Ga4CO4 (Cmc21), (110) surface, from the bulk band edges by ML-r2SCAN -> ionization potential 6.85 eV
triclinic SnP2S3Cl8 (P-1, #2), (1-10)-oriented surface, from the bulk band edges by ML-r2SCAN+rVV10 -> ionization potential 6.85 eV
BaSrCrFeO5 (P4/m), (121) surface, from the bulk band edges by ML-r2SCAN+U -> ionization potential 5.00 eV
MgTiN2 (I41/amd), (101) surface, from the bulk band edges by ML-HSE06 -> ionization potential 4.24 eV
monoclinic MnLaBaS4 (C2/m, #12), (001)-oriented surface, from the bulk band edges by ML-HSE06 -> ionization potential 4.57 eV
NaAlSi2O6 (C2/c), (100) surface, from the bulk band edges by ML-r2SCAN+U -> ionization potential 7.51 eV
rhombohedral Sr6P3N (R-3c, #167), (11-26)-oriented surface, from the bulk band edges by ML-HSE06 -> ionization potential 2.96 eV
monoclinic Pt4K7CsF24 (C2, #5), (010)-oriented surface, from the bulk band edges by ML-r2SCAN+rVV10 -> ionization potential 6.56 eV